To the reader: each result here is what a machine-learned model estimates the named functional would give, not a calculation or measurement. Some random noise has been added.

For a niobium substitutional paired with gold at an interstitial site in Si-I, the ML-estimated DFT-HSE06 binding energy E_b (neutral defects, > 0 is attractive) is about 3.8 eV.
Checked the ML-estimated DFT-HSE06 total binding energy (fully separated minus clustered, neutral charge states throughout) for a single ZnMg2V defect in diamond-cubic Ge and got about 3.6 eV.
Result for the dopant-decorated vacancy BiMg3V in diamond cubic Si (Fd-3m), ML-estimated DFT-HSE06 level, vacancy-dopant cluster binding energy (amount by which the neutral cluster lies below all its isolated neutral parts): about 6.8 eV.
Applied to a pair made of a Br-on-Si substitution and a Re-on-Ge substitution in zinc blende Si₀.₅Ge₀.₅ (an ordered alloy), ML-estimated DFT-HSE06 gives the complex binding energy (positive if bound) for neutral pair from neutral constituents as 2.3 eV.
We report the ML-estimated DFT-HSE06 incremental interstitial binding energy for the complex formed when a single hafnium interstitial joins a vacancy decorated with four Sb on adjacent substitutional sites in Ge (remark: all defects neutral) as 1.56 eV.
The ML-estimated DFT-HSE06 data give the cumulative binding energy for a dopant-vacancy complex of composition NMg3V in diamond cubic Si (Fd-3m) (remark: all defects neutral) as 6.26 eV.
Based on ML-estimated DFT-HSE06, the incremental interstitial binding energy for a vacancy decorated with one S on adjacent substitutional sites in diamond-cubic Ge with hydrogen at an interstitial site attached (remark: all defects neutral) is estimated at 1.8 eV.
For the Eb for neutral defects (positive if bound) for the Re-Hf pair (Re_Si–Hfᵢ) in diamond cubic Si (Fd3̄m, No. 227), the ML-estimated DFT-HSE06 value is 1.64 eV.
The ML-estimated DFT-HSE06 binding energy (positive if they attract) (between neutral defects) for Se on Ge's site next to Se on Ge's site in diamond-cubic Ge (Fd-3m) is 1.8 eV.
Result for the complex formed when one zirconium atom in an interstitial position joins the vacancy-dopant cluster Be3V in α-germanium (remark: all defects neutral), ML-estimated DFT-HSE06 level, binding energy of the added interstitial: 2.3 eV.
With exchange and correlation described by ML-estimated DFT-HSE06, the binding energy (positive if they attract) (between neutral defects) for a titanium–nitrogen defect pair (Ti_{Si}–N_{Si}) in diamond cubic elemental silicon is 2.0 eV.
Method: ML-estimated DFT-HSE06; property: binding energy (neutral defects, positive = bound); structure: Ga on Ge's site next to interstitial Au in zinc-blende SiGe (F-43m, an ordered alloy); value: 0.6 eV.
ML-estimated DFT-HSE06 | the vacancy-dopant cluster B2V in Ge with the tungsten interstitial attached (remark: all defects neutral) | binding energy of the added interstitial | 5.0 eV
